Q: What does ML-r²SCAN give for K2VNbO4 [Pmma]?
A: The isotope-pure κph at T = 300 K, averaged over directions (BTE, r2SCAN) is 14.0 W/m-K.

Task: estimate the ML-r²SCAN result for glassy silicon scandium oxynitride (Si0.93Sc0.07O1.579N0.257) (remark: a learned potential made the glass).
Answer: energy of formation -2.64 eV/atom

Task: estimate the ML-r²SCAN result for Pt3Sn on amorphous HfO2 with 7 O/nm² between them (remark: a learned potential made the glass; this method failed a lab check).
Answer: effective gate work function φm,eff 5.89 eV

Task: estimate the ML-r²SCAN+rVV10 result for Cs2NaScBi2 [Ibam].
Answer: electron effective mass 1.34 m0